| Compound | Space group | Theory | Electron effective mass [m_e] |
|---|---|---|---|
| SrAu₂ZrS₄ | P4₂, tetragonal | ML-r2SCAN+rVV10 | 0.7 |
| BaHf12Mo6O35 | P-1 | ML-r2SCAN | 10 |